README: all listed values are machine-learned estimates of what the stated method would give and should not be cited as calculations or measurements. Some random noise has been added.

At the ML-estimated HSE06 hybrid DFT level, the interstitial trapping energy (energy before capture minus energy after, neutral charge states throughout) for the defect in diamond cubic Si (Fd-3m) made by adding a single Al interstitial to the vacancy-centred N2V cluster is about 3.7 eV.
Q: What is the ML-estimated HSE06 hybrid DFT complex binding energy (neutral pair from neutral constituents, isolated defects minus complex) for an antimony–iron defect pair (Sb_Si–Feᵢ) in diamond cubic silicon (Fd-3m, no. 227)? A: 0.2 eV.
Our ML-estimated HSE06 hybrid DFT estimate of the full dissociation energy (cost of separating the cluster into a vacancy and individual dopants, all neutral) for a vacant site bordered by one Mg and one Sb in substitutional positions in diamond-cubic germanium is about 3.0 eV.
Checked the ML-estimated HSE06 hybrid DFT pairing energy (energy released on pairing) for neutral pair from neutral constituents for an interstitial Co atom complexed with an interstitial Zn atom in α-Ge and got 1.0 eV.
Based on ML-estimated HSE06 hybrid DFT, the association energy (neutral pair from neutral constituents, energy released on pairing) for the Mn-Pd pair (Mnᵢ–Pd_Ge) in zinc-blende SiGe (long-range-ordered alloy) is estimated at 1.8 eV.
Question: For a cluster of two C substituted next to a vacancy in diamond cubic silicon with a single S interstitial attached, what is the neutral-interstitial binding energy in ML-estimated HSE06 hybrid DFT? Answer: 4.7 eV.
Note that the ML-estimated HSE06 hybrid DFT cumulative binding energy for a vacancy decorated with three Sb and one Ga on adjacent substitutional sites in diamond cubic Si (Fd-3m, no. 227) (remark: all defects neutral) is 6.2 eV.
With exchange and correlation described by ML-estimated HSE06 hybrid DFT, the total binding energy (fully separated minus clustered, neutral charge states throughout) for a single S2BiV defect in Si is 7.6 eV.
In the case of a S–La defect pair (S_i–La_Ge) in zincblende SiGe (ordered alloy), the binding energy (positive if they attract) (between neutral defects) from ML-estimated HSE06 hybrid DFT is about 2.06 eV.
For a pair made of Mg at a substitutional site and Na at a substitutional site (MgGe–NaGe) in Ge (germanium), the binding energy E_b (positive = bound) for neutral pair from neutral constituents at the ML-estimated HSE06 hybrid DFT level of theory is 2.17 eV.
